Read every value below as a machine-learned estimate of what the stated method would give, not as a calculation or measurement. Some random noise has been added.

If estimated HSE06 is used for one Cu atom in place of a host Ge atom with the Zn_Ge substitutional defect as its nearest neighbour in SiGe, ordered as zinc blende (the real alloy is random), the resulting pair stabilization energy (energy saved by combining two neutral defects into a neutral complex) is 0.8 eV.
Property: segregation energy (minimum dopant energy over interface sites minus its energy within the semiconductor); system: substitutional Ga on the Si site sitting between the RhO2 film and the Si(110) surface (remark: an idealized interface); estimated r2SCAN value: -0.6 eV.
Evaluating the neutral-state binding energy for Mo at an interstitial site adjacent to the Na_i defect in Si (Fd-3m) with estimated HSE06 gives 1.07 eV.
When CeO2 (Fm-3m) containing a vacant Ce site and the C_O substitutional defect as nearest neighbours is treated with estimated HSE06, the neutral complex binding energy is about 3.6 eV.
The binding energy (energy released when two neutral defects form a neutral pair) that estimated HSE06 assigns to a single Mo interstitial with the Co interstitial as its nearest neighbour in Ge (Fd-3m) is 0.9 eV.
Our estimated r2SCAN estimate of the relaxed work of separation (cost per unit area of detaching the film, with the impurity on the more favourable face) for an overlayer of Pt(001) on Pd2Si(11-21) (Fe2P structure) with 6.6e14 atoms/cm² of Mn at the buried interface (remark: not checked against measurements) is 2.7 J/m².
The table lists the estimated r2SCAN segregation energy per atom (most stable interface position minus a position inside the semiconductor) for the Hf interstitial at an interface site in the amorphous TaYO4/Si(001) stack (remark: an idealized interface; a learned potential made the glass) as -1.49 eV.
[estimated r2SCAN+rVV10] The work of separation (relaxed, with the impurity staying on whichever surface gives the lower energy) for the Ru(0001)/MgO(110) (rock salt structure) junction incorporating a sheet density of 8.0e14 F atoms per cm² (remark: this method failed a lab check: a work of adhesion's change between two substrates) is 2.48 J/m2.
As for the first-neighbour pair formed by Al at an interstitial site and the B-on-Ge substitution in germanium, the binding energy (cost of moving the two defects far apart, all species neutral) with estimated HSE06 comes out at 0.9 eV.
System: TiN(001) deposited over 1.3e15 atoms/cm² of H on Ta-ended 211 MAX-type Ta2AlC(0001) (remark: this method has passed no lab check, and failed one on pairs that react); functional: estimated r2SCAN+rVV10; relaxed film-substrate work of separation: 0.7 J/m².
For Co on the Si sublattice as a nearest neighbour of one Se atom in place of a host Si atom in Si (Fd-3m), the binding energy (drop in energy from two distant neutral defects to one neutral pair) expected from estimated HSE06 is about 2.3 eV.
Going by estimated r2SCAN, the interface segregation energy (referenced to the dopant inside the semiconductor, negative if the best interface site attracts it) for the Hf_i defect sitting between the ScRu film and the Si(111) surface (remark: an idealized interface) should be -2.9 eV.
With estimated r2SCAN+rVV10, the impurity-modified work of separation for the Cd(0001)/V-ended SrVO3(001) (cubic perovskite structure) interface after the addition of F at a dose of 4.1e14 cm^-2 (remark: this method has passed no lab check, and failed one on pairs that react) is 0.88 J/m2.
The defect-pair binding energy that estimated HSE06 assigns to Ca occupying one In site directly beside an extra Li atom between lattice sites in InGaAs2 (remark: all defects neutral) is about 1.1 eV.
In the case of an overlayer of In(101) on VSi-ended A15-type V3Si(001) with C at 11.9 atoms per nm² at the buried interface (remark: this method has passed no lab check, and failed one on pairs that react), the work of adhesion (energy per area to part the interface into relaxed surfaces, leaving the impurity where the energy is lower) from estimated r2SCAN+rVV10 is 1.0 J/m².
Estimated r2SCAN+rVV10 relaxed interfacial work of separation for the Sb(0001)/Nb-ended NbB2(0001) (aluminium diboride structure) stack with H at an areal density of 3.7 nm^-2 between the layers (remark: this method has passed no lab check, and failed one on pairs that react): about 1.7 J/m².
Modelling one vanadium atom in an interstitial position adjacent to one Ag atom in an interstitial position in SiGe, ordered as zinc blende (the real alloy is random) with estimated HSE06, one finds that the association energy (energy released on pairing, with all species neutral) is about 0.7 eV.
